Approximate values from a learned model for possibly hypothetical materials:

With ML-DFT (r2SCAN), we obtain for CsAlHfS$_{4}$ (Imma) an effective hole mass of 0.94 m_e.
Calculations on CdBrF (Pnma) with ML-r2SCAN+rVV10, averaged at 300 K yield an average effective mass of holes of 1.86 m_e.